Learned estimates of DFT results (not calculations)

Fm-3m LiBr(110) on Fm-3m MgO(100) / ML-r2SCAN+rVV10 with HSE06 band edges / valence band step from MgO to LiBr -0.4 eV
film of Pnma NdRhO₃(100) on Pm3̄m KHgF₃(100), lattice match 2 / ML-r2SCAN+rVV10 with HSE06 band edges (remark: 4f levels left out) / valence band step from KHgF₃ to NdRhO₃ 1.5 eV
film of Fm3̄m MgO(100) on P2₁/m TiS₃(001) / ML-r2SCAN+rVV10 with HSE06 band edges / valence band step from TiS₃ to MgO -0.6 eV
P31c Si3N4(10-10) on P63/mmc MoTe2(0001) / ML-r2SCAN+rVV10 with HSE06 band edges / valence band step from MoTe₂ to Si₃N₄ -0.9 eV
film of R3̄m LaSb₅O₁₂(101̄4) on R3̄c Ga₂O₃(011̄2), lattice match 2 / ML-r2SCAN+rVV10 with HSE06 band edges / valence band step from Ga₂O₃ to LaSb₅O₁₂ 0.2 eV
P63mc GaN(11-20) on P43212 Cu2S(100) / ML-r2SCAN+rVV10 with HSE06 band edges / valence band step from Cu₂S to GaN -1.1 eV
film of P6₃/m Si₃N₄(101̄0) on P2₁/m HfS₃(001) / ML-r2SCAN+rVV10 with HSE06 band edges / valence band step from HfS₃ to Si₃N₄ 0.3 eV
film of P4₂/mnm MgF₂(110) on I4̄2d CuAlSe₂(101) / ML-r2SCAN+rVV10 with HSE06 band edges / valence band step from CuAlSe₂ to MgF₂ -6.1 eV
film of Pnma LaYO₃(100) on P2₁3 ZrOS(110) / ML-r2SCAN+rVV10 with HSE06 band edges / valence band step from ZrOS to LaYO₃ -1.2 eV
film of Fm3̄m LiF(100) on P2₁/m ZrS₃(001) / ML-r2SCAN+rVV10 with HSE06 band edges / valence band step from ZrS₃ to LiF -2.8 eV
film of R3̄ CaSnO₃(011̄2) on Fm3̄m BaTe(100) / ML-r2SCAN+rVV10 with HSE06 band edges / valence band step from BaTe to CaSnO₃ -2.7 eV
film of Fm3̄m KBr(110) on Fm3̄m ZrO₂(110) / ML-r2SCAN+rVV10 with HSE06 band edges / valence band step from ZrO₂ to KBr -0.2 eV